Estimates for ideal, clean interfaces

When Pm-3m YAg(110) on a Fd-3m C(100) substrate is calculated with estimated r2SCAN+rVV10 (remark: this method failed a lab check: work of separation), the work of interfacial separation is 3.05 J/m^2.
We ran estimated r2SCAN+rVV10 on P6/mmm LaGa2(0001) on P63/mmc SrAgP(0001) (remark: this method failed a lab check: work of separation) and found that its work of interfacial separation is 1.96 J/m^2.
When Fd-3m Bi2Ru2O7(110) on a Pm-3m SrTl(110) substrate is calculated with estimated r2SCAN+rVV10, the work of interfacial separation is 2.4 J/m^2.
When P4/mmm BaNb7O9(001) on a Pm-3m TbHg(100) substrate is calculated with estimated r2SCAN+rVV10, the work of interfacial separation is 2.2 J/m^2.
When Fm-3m ThO2(110) on an I4mm Pb2ZrTiO6(100) [perovskite (110)] substrate is calculated with estimated r2SCAN+rVV10, the work of interfacial separation is 1.55 J/m^2.
We ran estimated r2SCAN+rVV10 on Fm-3m K2SnCl6(110) on a F-43m VFeSb(110) substrate and found that its work of interfacial separation is 1.55 J/m^2.
We ran estimated r2SCAN+rVV10 on P63/mmc Hf2S(10-12) on an I4/m Ti5Se4(110) substrate and found that its work of interfacial separation is 2.18 J/m^2.
We ran estimated r2SCAN+rVV10 on P6/mmm HfB2(11-20) on a Fm-3m La(110) substrate and found that its work of interfacial separation is 3.5 J/m^2.